Machine-learning estimates, not calculations

estimated HSE06 predicts that K on In's site next to interstitial Mn in InGaZnO4 (space group P2/m) (an ordered alloy) has a binding energy (positive if they attract) (K_In(-1) + Mn_i(+3) → K_In–Mn_i(+2)) of 2.81 eV.
ML-estimated HSE06 gives a complex of calcium at an indium site and a copper atom at an interstitial site in bixbyite In2O3 a binding energy with the Fermi level at mid-gap of 1.23 eV.
surrogate HSE06 gives interstitial Na paired with an O interstitial in α-quartz SiO2 (space group P3221) a binding energy when E_F lies at the valence band's top of -0.89 eV.
ML-estimated HSE06 gives Si on Zr's site next to interstitial C in HfZrO4 (space group Pc) (an ordered alloy) a binding energy evaluated at the host's own trapped hole's level of 1.45 eV.
estimated HSE06 predicts that C on B's site next to Sn on B's site in h-BN (space group P63/mmc) has a binding energy (positive if they attract) (C_B(-1) + Sn_B(-1) → C_B–Sn_B(-2)) of 0.88 eV.
surrogate HSE06 gives the 1NN complex of Ca at a site normally held by Cd with one Mg atom in place of a host Cd atom in zinc-blende CdTe a binding energy (positive if they attract) (Ca_Cd(0) + Mg_Cd(0) → Ca_Cd–Mg_Cd(0)) of 0.04 eV.
ML-HSE06 predicts that the Zn_Al substitutional defect with a single Zn atom replacing Al as its nearest neighbour in wurtzite AlN has an association energy for Zn_Al(0) + Zn_Al(0) → Zn_Al–Zn_Al(0) of 0.17 eV.
ML-estimated HSE06 predicts that Hf on Si's site next to a vacancy of Si in β-Si3N4 has a binding energy (positive if they attract) (Fermi level at the conduction band's bottom) of -0.36 eV.
estimated HSE06 predicts that Na on Ga's site next to interstitial Cu in zinc-blende GaP (space group F-43m) has a fixed-charge binding energy (q = 0) of 0.91 eV.
ML-predicted HSE06 predicts that substitutional C on the P sublattice next to Re on the In site in zinc-blende InP has an energy gain upon C_P(-1) + Re_In(+1) → C_P–Re_In(0) of 0.46 eV.
estimated HSE06 predicts that strontium on the carbon site beside substitutional aluminum on the carbon sublattice in cubic diamond (C) has a neutral complex dissociation energy of 4.79 eV.
surrogate HSE06 gives a complex of a Na_Hf substitution and tantalum at a hafnium site in HfO2 (space group Pca21) a binding energy (positive if they attract) (Fermi level at mid-gap) of 0.77 eV.
ML-predicted HSE06 predicts that the F_O substitutional defect paired with Al at a site normally held by Sn at nearest-neighbour distance in litharge-type SnO has a binding energy (positive if they attract) (Fermi level at mid-gap) of 0.39 eV.
estimated HSE06 gives a nearest-neighbor pair of an extra, interstitial nitrogen atom and magnesium in place of one germanium atom in diamond-cubic Ge (space group Fd-3m) an equilibrium binding energy at mid-gap of 1.17 eV.
estimated HSE06 gives the Zn_Al-Li_i complex in zinc-blende AlAs (space group F-43m) an energy lowering upon pairing, Zn_Al(-1) + Li_i(+1) → Zn_Al–Li_i(0) of 0.53 eV.
ML-HSE06 gives a single Si atom replacing Ti and an extra Na atom between lattice sites on neighbouring sites in tetragonal SrTiO3 a binding energy (Fermi level at the host's own trapped hole's level) of 0.08 eV.
ML-HSE06 predicts that Cd on Ga's site next to interstitial Fe in wurtzite GaN has a binding energy for Cd_Ga(-1) + Fe_i(+1) → Cd_Ga–Fe_i(0) of 0.79 eV.
estimated HSE06 predicts that the Na_Ge-V_Ge complex in α-quartz GeO2 (space group P3121) has a pair binding energy (Na_Ge(+1) + v_Ge(0) → Na_Ge–v_Ge(+1)) of 3.86 eV.
ML-predicted HSE06 predicts that substitutional Ni on the Mg site adjacent to B occupying one Mg site in MgO (space group Fm-3m) has a binding energy with pair and constituents neutral of 1.62 eV.
surrogate HSE06 gives Cl substituting for C next to a vacancy on the Si site in 3C-SiC a E_B (neutral) of 5.89 eV.
ML-estimated HSE06 predicts that Mg at a site normally held by Al paired with one Co atom in an interstitial position at nearest-neighbour distance in corundum (Al2O3) has an energy gain upon Mg_Al(-1) + Co_i(+1) → Mg_Al–Co_i(0) of 0.65 eV.
ML-estimated HSE06 predicts that the Ag_Si-Pt_Si pair in c-Si has a neutral binding energy of 1.54 eV.
ML-estimated HSE06 predicts that the As_Ga-Sn_Ga pair in zinc-blende GaAs (space group F-43m) has a binding energy (positive if they attract) (between neutral defects) of 0.11 eV.
estimated HSE06 gives Sr on In's site next to interstitial Be in CuAu-I ordered InGaAs2 (an ordered alloy) a binding energy of the complex formed via Sr_In(-1) + Be_i(+2) → Sr_In–Be_i(+1) of 0.85 eV.
ML-HSE06 predicts that a C_Se substitution next to a selenium vacancy in zinc-blende ZnSe has a binding energy (Fermi level at the conduction band's bottom) of 0.45 eV.
ML-estimated HSE06 predicts that Ag replacing a Zr atom paired with substitutional P on the O sublattice in monoclinic ZrO2 has a binding energy of the complex formed via Ag_Zr(-3) + P_O(+5) → Ag_Zr–P_O(+2) of 4.4 eV.
surrogate HSE06 predicts that hafnium in place of one lanthanum atom paired with strontium on the aluminum site in rhombohedral LaAlO3 (space group R-3c) has a charge-conserving binding energy for Hf_La(+1) + Sr_Al(0) → Hf_La–Sr_Al(+1) of 0.64 eV.
ML-predicted HSE06 gives Al on Si's site next to a vacancy of Ge in SiGe, ordered as zinc blende (the real alloy is random) a reaction energy gain for Al_Si(-1) + v_Ge(0) + h⁺ → Al_Si–v_Ge(0) of 0.97 eV.
ML-predicted HSE06 gives the 1NN complex of Zn occupying one Sc site with an extra Cr atom between lattice sites in cubic Sc2O3 a binding energy (positive if they attract) (Zn_Sc(0) + Cr_i(+3) → Zn_Sc–Cr_i(+3)) of 0.94 eV.
ML-HSE06 gives substitutional K on the Ti sublattice beside Be on the Ti site in anatase (TiO2) a binding energy with pair and constituents neutral of 1.36 eV.
ML-estimated HSE06 predicts that N at an O site paired with a vacancy on the Cu site in cuprite (Cu2O) has a stabilization energy of the pair in N_O(+1) + v_Cu(0) → N_O–v_Cu(+1) of 1.54 eV.
ML-predicted HSE06 predicts that the Si_W substitutional defect paired with the Cl-on-S substitution at nearest-neighbour distance in 2H-WS2 has a pair binding energy at total charge 0 of 1 eV.